Estimates, from a fitted model

Table. ML-estimated modulus of compression [GPa].
Co0.25Rh0.75Sb3 | 100
Zn3Co2O6 | 200
LaN₀.₈₄₆O₀.₀₉₄ | 110
In₂NiSeS₆ | 37
tetragonal Ca₂Zn₂NiN₂O₂ (space group I4/mmm) | 100
gallium monoxide (GaO) | 100
In₀.₆₇LaMn₀.₃₃O₃ | 150
Y₀.₆Sb₁.₄Te₂Se | 42
Be0.61Zn0.39Te | 58
KAlCuCl6 | 14
Pr₀.₉₈Sm₀.₀₂B₁.₉₇ | 130
Ba₀.₀₀₆₅Mg₀.₂₀₈₅Fe₀.₇₆₂S | 65
hexagonal Ba₂SrNb₉ (space group P6/mmm) | 75
Zr₀.₁₄₇₇Ta₀.₈₃₇₃S₂ | 55
SrSbF7 (space group P-1) | 36
tetragonal ZnCuS₂ (space group I4̄2d) | 80
Sm₂ZrS₅ | 90
Tl₂Fe₅O₁₃ | 140
Fe₂Sb₂Te | 72
Co₂Si₄N₆C | 170
Ti2CPd | 170
NiVTe | 90
potassium tribromide (KBr₃) | 9
Na₂Mo₃O₁₀ | 42